Surrogate-model predictions

ML-estimated HSE06 run on α-quartz SiO2 in P3_221, no. 154, defect pair of a Nb atom occupying a Si lattice site and a Cu interstitial defect (remark: shallow levels aren't counted) finished: E(-/2-) - E_VBM = 7.24 eV